Thanks — so LuPt2As (P63/mmc, no. 194) has an ML-estimated lattice constant c of 8.47 Å, right?

In what follows, the ML-estimated c-axis length of YSeO4 (I41/a, no. 88) is taken as 13.58 Å.

Recall that the ML-estimated lattice parameter c of BaErMn2O6 (P4/mmm, no. 123) is 7.55 Å.

Similarly, the ML-estimated cell parameter c of CaCdSi [P-62m, no. 189] is 6.68 Å.